A fitted model's guesses (not calculations):

We ran ML-r2SCAN+rVV10 with HSE06 band edges on the TiN (110)/1L ZrNCl contact (remark: this method failed a lab check) and found that its electron Schottky barrier is -0.2 eV.
We ran ML-r2SCAN+rVV10 on tetragonal Hf₃Te₂ (001) on trigonal SrZn₂P₂ (0001), coincidence cell 2 (remark: this method failed a lab check) and found that its work of separation is 0.5 J/m^2.
When CaLa₂AlN [P4/mmm] is calculated with ML-r²SCAN, the B0 is 65 GPa.
When LaNiZn₄ (0 1 0) [Cmcm] is calculated with ML-r²SCAN, the work function Φ is 3.8 eV.